Values estimated by a neural network for materials that may not exist (not calculations):

When amorphous Si62Al33Sr5 oxide is calculated with ML-HSE06 hybrid DFT (remark: a learned potential made the glass), the predicted gap with tail states is 5.7 eV. We ran ML-HSE06 hybrid DFT on amorphous S37Te63 (remark: a learned potential made the glass) and found that its predicted gap without tail states is 1.3 eV. When non-crystalline Ge₀.₄₇Pt₀.₃₈Ga₀.₁₅ is calculated with ML-HSE06 hybrid DFT (remark: a learned potential made the glass), the predicted gap without tail states is 2.4 eV. We ran ML-HSE06 hybrid DFT on non-crystalline Al₀.₇Ta₀.₂₂Si₀.₀₈O₁.₇₆ (remark: a learned potential made the glass) and found that its predicted gap with tail states is 5.1 eV. We ran ML-r2SCAN meta-GGA on non-crystalline silicon yttrium magnesium oxynitride (Si₀.₆Y₀.₂₂Mg₀.₁₈O₁.₂₄₄N₀.₃₁₁) (remark: a learned potential made the glass) and found that its predicted gap with tail states is 3.7 eV. We ran ML-HSE06 hybrid DFT on non-crystalline Y₀.₄₅Si₀.₃₂Sr₀.₂₃O₁.₅₅ (remark: a learned potential made the glass) and found that its predicted gap with tail states is 5.3 eV. When non-crystalline S₀.₃₄As₀.₃₁Sb₀.₂₆Se₀.₀₉ is calculated with ML-HSE06 hybrid DFT (remark: a learned potential made the glass), the predicted gap without tail states is 2.0 eV. When non-crystalline Si₀.₄₂Y₀.₃₆Sc₀.₂₂O₁.₇₁ is calculated with ML-r2SCAN meta-GGA (remark: a learned potential made the glass), the predicted gap with tail states is 4.5 eV. We ran ML-HSE06 hybrid DFT on non-crystalline Mg₀.₃₃Si₀.₂₃Al₀.₂₂Y₀.₂₂O₁.₄₅ (remark: a learned potential made the glass) and found that its predicted gap with tail states is 5.3 eV. We ran ML-r2SCAN+D3 on non-crystalline Se₀.₇₁Ge₀.₂₃Si₀.₀₆ (remark: a learned potential made the glass) and found that its predicted gap without tail states is 1.8 eV. When non-crystalline aluminum silicon lanthanum oxynitride (Al₀.₃₉Si₀.₃₈La₀.₂₃O₁.₄₄₉N₀.₁₆₁) is calculated with ML-r2SCAN meta-GGA (remark: a learned potential made the glass), the predicted gap with tail states is 3.6 eV. When amorphous Sc60Ta24Sb16 oxide is calculated with ML-r2SCAN meta-GGA (remark: a learned potential made the glass), the predicted gap with tail states is 3.7 eV. We ran ML-r2SCAN meta-GGA on amorphous Si77Sr23 oxide (remark: a learned potential made the glass) and found that its predicted gap with tail states is 4.3 eV. We ran ML-r2SCAN+D3 on non-crystalline As₀.₄₉Se₀.₄₂Si₀.₀₉ (remark: a learned potential made the glass) and found that its predicted gap without tail states is 1.7 eV. When non-crystalline Si₀.₉₂Sc₀.₀₈Ox is calculated with ML-HSE06 hybrid DFT (remark: a learned potential made the glass), the predicted gap with tail states is 6.2 eV. We ran ML-r2SCAN+D3 on amorphous Si18Ge12Te43S27 (remark: a learned potential made the glass) and found that its predicted gap without tail states is 1.4 eV.